Output of a DFT surrogate for possibly hypothetical materials (not simulated directly):

| Crystal | Symmetry | System | Functional | Remark | Result |
|---|---|---|---|---|---|
| PaRb$_{2}$Br$_{2}$Cl$_{4}$ | P4mm, #99 | - | ML-r²SCAN+U | - | effective mass (holes) 38 m_0 |
| AlCr$_{4}$B$_{4}$ | Immm, #71 | - | ML-DFT-r2SCAN | - | E$_{f}$ -0.37 eV per atom |
| NiTc on amorphous HfO2 | - | - | ML-DFT-r2SCAN | a learned potential made the glass; this method failed a lab check | effective workfunction Φ$_{eff}$ 4.25 eV |
| AgY$_{2}$KO$_{4}$ | P-3m1, #164 | - | ML-DFT-r2SCAN | - | bulk modulus B$_{0}$ 95 GPa |
| BiGa$_{6}$In$_{12}$ | P-1, #2 | - | ML-DFT-r2SCAN | - | free-carrier plasma frequency 4.98 eV |
| yttrium metaborate | Ibam, #72 | Be$_\text{B}$ center | ML-r²SCAN with HSE06 band edges | further charges may be stable | (0/-) level relative to the valence band maximum 1.35 eV |
| Al$_{0.5625}$Ga$_{0.4375}$P/In$_{0.4375}$Ga$_{0.5625}$As interface, strained to GaSb (001) | - | - | ML-HSE06 with spin–orbit coupling | this method failed a lab check | ΔE$_{c}$ (second layer relative to the first layer) -0.38 eV |
| phosphorus in aluminum at 450 K | - | - | ML-DFT-r2SCAN | - | intergranular segregation free energy -0.61 eV |
| H$_{3}$PO$_{3}$ | R3, #146 | - | ML-DFT-HSE06 | - | estimated band gap 8.39 eV |
| InCdAgSe$_{3}$(001) surface | Cm, #8 | - | ML-DFT-r2SCAN | - | ionization energy 5.56 eV |
| Co$_{2}$Li$_{3}$ | P4/mmm, #123 | - | ML-DFT-r2SCAN | - | E$_{f}$ 0.16 eV per atom |
| Y$_{3}$LaN$_{4}$O$_{16}$ | C222, #21 | - | ML-DFT-HSE06 | - | electronic contribution to the dielectric constant 2.91 |
| cubic Ge(110)/RbPbBr$_{3}$(110) (Pm-3m) interface | - | - | ML-r²SCAN+rVV10 with HSE06 band edges | - | ΔE$_{v}$ (film relative to the substrate) 0.71 eV |
| P-3m1 Sc2C(01-11) on I41/a BaAu2O4(100) | - | - | ML-r²SCAN+rVV10 with HSE06 band edges | this method failed a lab check | n-type barrier height 1.03 eV |
| Pca21 HfO2(110) on Pm-3m KTaO3(100) | - | - | ML-r²SCAN+rVV10 | this method failed a lab check | separation work 1.36 J/m^2 |
| Pb$_{2}$UAc$_{2}$K$_{2}$S$_{8}$ | Amm2, #38 | U$_\text{i}$ center, optimal growth conditions for forming the defect | ML-r²SCAN+rVV10 with HSE06 band edges | further charges may be stable | E$_{form}$ (E$_{F}$ at midgap) 2.06 eV |
| cubic PtP$_{2}$(110)/cubic BaZrO$_{3}$(110) interface | - | - | ML-r²SCAN+rVV10 with HSE06 band edges | - | ΔE$_{v}$ (film relative to the substrate) 2.63 eV |
| tetragonal Ba$_{2}$SnO$_{4}$(001)/cubic GaAs(100) interface, coincidence cell 2 | - | - | ML-r²SCAN+rVV10 with HSE06 band edges | - | ΔE$_{v}$ (film relative to the substrate) -2.93 eV |
| iridium monoboride(041) surface | Cmcm, #63 | - | ML-DFT-r2SCAN | - | electron work function 5.18 eV |
| In$_{0.0625}$Al$_{0.5}$Ga$_{0.4375}$As/Al$_{0.625}$Ga$_{0.375}$As interface, strained to GaAs (001) | - | - | ML-HSE06 with spin–orbit coupling | this method failed a lab check | ΔE$_{c}$ (second layer relative to the first layer) -0.05 eV |
| AsP$_{2}$O$_{8}$ | P1, #1 | - | ML-DFT-r2SCAN | - | effective mass (holes) 8.7 m_0 |
| cubic LuPd(110)/skutterudite IrSb$_{3}$(110) junction | - | - | ML-r²SCAN+rVV10 | this method failed a lab check | separation work 2.31 J/m^2 |
| Cu$_{14}$Nb$_{2}$Ta$_{2}$Mg$_{11}$S$_{28}$ | P-1, #2 | H$_\text{i}$ center | ML-r²SCAN with HSE06 band edges | further charges may be stable | (+/0) level relative to the valence band maximum 0.79 eV |
| Y$_{2}$La$_{3}$SrTe$_{6}$ | C2/m, #12 | - | ML-r²SCAN+rVV10 | - | estimated band gap 0.00 eV |